According to ML-r2SCAN+U and HSE06, triclinic ZnNi$_{3}$B$_{4}$O$_{10}$ (No. 1) has a static ε$_{r}$ of 7.4. At the ML-r2SCANh level, trigonal ErCuSe$_{2}$ (No. 156) shows a static ε$_{r}$ of 13.9. At the ML-r2SCAN and HSE06 level, Ca5CuO6 (C2/m) shows a static ε$_{r}$ of 20.3. At the ML-HSE06 level, rhombohedral Ba$_{3}$Ra$_{3}$Y$_{2}$Ir$_{2}$O$_{12}$ (No. 167) shows a static ε$_{r}$ of 18.4.